Estimates, from a fitted model

# ML-estimated bandgap [eV]
thallium zinc telluride (Tl$_2$Zn$_3$Te$_4$) | 1.39
Na3Si0.7Ge0.3Te3 | 2.01
Cu1 Na2 O12 V4 | 1.86
NdGe0.5C5.5N9 | 4.25
strontium scandium copper oxide (SrScCuO$_3$) | 3.56
LaNd0.1B0.9S3 | 2.80
Ti5TaO12 | 2.35
Bi6 Br1 Cu3 S10 (#62) | 0.75